Neither calculated nor measured, every value below is a machine-learned model's estimate of what the named method would find. Some random noise has been added.

Checked the surrogate hybrid DFT (HSE06) binding energy (positive if they attract) (between neutral defects) for a Zn–Re defect pair (Zn_Si–Re_Si) in zinc-blende SiGe (atomically ordered alloy) and got about 0.4 eV.
For a cadmium–tellurium defect pair (Cd_Ge–Te_Ge) in α-Ge, the surrogate hybrid DFT (HSE06) binding energy for neutral pair from neutral constituents (energy released on pairing) is 2.3 eV.
Surrogate hybrid DFT (HSE06) vacancy-dopant cluster binding energy (amount by which the neutral cluster lies below all its isolated neutral parts) for the SIn2V complex in diamond cubic Si (Fd-3m): 6.09 eV.
Density functional theory with surrogate hybrid DFT (HSE06) puts the neutral-interstitial binding energy for the Zn interstitial held at a single BV defect in diamond cubic Si (Fd-3m) at 4.7 eV.
For a Se(Ge)-Nb(i) pair in α-germanium, the binding energy (neutral defects, positive if bound) at the surrogate hybrid DFT (HSE06) level of theory is 1.4 eV.
Checked the surrogate hybrid DFT (HSE06) interstitial trapping energy (energy before capture minus energy after, neutral charge states throughout) for silicon-I containing Ni at an interstitial site attached to the Mg4V cluster and got 1.96 eV.
